crystal  theory  remark  hole barrier from the first layer into the second [eV]
KNb0.5Ta0.5O3/BiGa0.5Al0.5O3, strained to NdScO3 (001)  an ML model of a dielectric-dependent hybrid with spin–orbit coupling  this method failed a lab check  -0.56
Pb0.5Ba0.5TiO3/potassium tantalate, strained to Ba0.5Pb0.5ZrO3 (001)  an ML model of a dielectric-dependent hybrid with spin–orbit coupling  this method failed a lab check  0.56
Pb0.5Ba0.5TiO3/YLu0.25Ga0.75O3, strained to LSAT (001)  an ML model of a dielectric-dependent hybrid with spin–orbit coupling  this method failed a lab check  1.15
β-In0.5Al0.5GaO3/β-Ga2O3, strained to β-Al0.75In0.25GaO3 (010)  an ML model of a dielectric-dependent hybrid with spin–orbit coupling  this method failed a lab check  0.24
Ba0.5Sr0.5Zr0.75Hf0.25O3/Sr0.5Ca0.5Zr0.75Ti0.25O3, strained to Ba0.5Sr0.5Zr0.75Hf0.25O3 (001)  an ML model of a dielectric-dependent hybrid with spin–orbit coupling  this method failed a lab check  -0.18
β-In0.25Al0.75GaO3/β-Al1.5In0.25Ga0.25O3, strained to β-Al0.5In0.25Ga1.25O3 (−201)  an ML model of a dielectric-dependent hybrid with spin–orbit coupling  this method failed a lab check  0.25
bismuth scandate/SrTi0.5Sn0.5O3, strained to K0.5Ag0.5TaO3 (001)  an ML model of a dielectric-dependent hybrid with spin–orbit coupling  this method failed a lab check  1.16
lead zirconate/LaIn0.5Ga0.5O3, strained to CaZr0.75Ti0.25O3 (001)  an ML model of a dielectric-dependent hybrid with spin–orbit coupling  this method failed a lab check  0.98